Surrogate-model predictions

estimated HSE06 predicts that Cd on Hf's site next to a vacancy of Zr in HfZrO4 (Pc) (an ordered alloy) has a binding energy for all-neutral constituents of 1.25 eV.

ML-predicted HSE06 predicts that the first-neighbour pair formed by the Hf_Ga substitutional defect and substitutional Mo on the Ga site in monoclinic Ga2O3 has an energy gain upon Hf_Ga(+1) + Mo_Ga(0) → Hf_Ga–Mo_Ga(+1) of 0.07 eV.

ML-HSE06 gives Ta on the Hf sublattice and the Cu-on-Hf substitution on neighbouring sites in polar orthorhombic HfO2 a binding energy for all-neutral constituents of 4.16 eV.

ML-r2SCAN gives Zr in interstitial configuration [0] in La2O3 (hexagonal) a hopping barrier for long-range diffusion of 1.06 eV.

ML-predicted HSE06 predicts that the Cl_O-Si_O pair in wurtzite ZnO (remark: shallow levels aren't counted) has a +5/+3 thermodynamic level below the CBM of 2.46 eV.

ML-HSE06 predicts that Be on the Ga site next to F on the As site in zinc-blende GaAs has a binding energy for all-neutral constituents of 1.45 eV.

ML-HSE06 gives Re substituting for In next to a Zn vacancy in crystalline InGaZnO4, with Ga and Zn ordered in rows (remark: shallow levels aren't counted) a transition level below conduction band (0/-1) of 0.15 eV.

surrogate HSE06 gives O on C's site next to Sb on C's site in 4H-SiC an energy released by the reaction O_C(+2) + Sb_C(+1) → O_C–Sb_C(+3) of -0.52 eV.

ML-HSE06 predicts that N on the O sublattice with I occupying one O site as its nearest neighbour in rhombohedral LaAlO3 (R-3c) (remark: shallow levels aren't counted) has a transition level below conduction band (+1/0) of 3.37 eV.

ML-estimated r2SCAN predicts that interstitially diffusing C in the +4 charge state in SnO (P4/nmm) (tetragonal) has an activation energy for migration of 1.2 eV.

ML-predicted HSE06 predicts that Se on the N site next to the N vacancy in wurtzite GaN (P63mc) has a binding energy (positive if they attract) (Fermi level at mid-gap) of -0.11 eV.

ML-HSE06 gives the Au_Ge-C_i complex in diamond-cubic Ge (remark: shallow levels aren't counted) a transition level for 0/-1 relative to the VBM of 0.25 eV.